MgCd2Te3 (Imm2), interstitial Li | ML-HSE06 (remark: further charges may be stable) | (+/0) charge transition level above the VBM 2.16 eV
CsNaThO3 (P21/m), Cs_{O} | ML-r2SCAN with HSE06 band edges (remark: further charges may be stable) | (+/0) charge transition level above the VBM 3.81 eV
Ca3Ta4CdSnO15 (R3), C on O's site | ML-r2SCAN with HSE06 band edges (remark: further charges may be stable) | (+/0) charge transition level above the VBM 1.21 eV
hafnium triselenide (HfSe3) (P21/m), Sb_{Se} | ML-r2SCAN+rVV10 with HSE06 band edges (remark: further charges may be stable) | (+/0) charge transition level above the VBM 0.36 eV